ML estimates for possibly hypothetical materials:

[ML-r²SCAN+rVV10] Tl(0001) on top of VB(101) (CrB type) (remark: this method failed a lab check): work of interfacial separation per unit area = 1.7 J/m²
[ML-r²SCAN on a learned potential's paths] C22H14 [P21], C migration by the vacancy mechanism, path: the easiest: migration energy barrier = 1.0 eV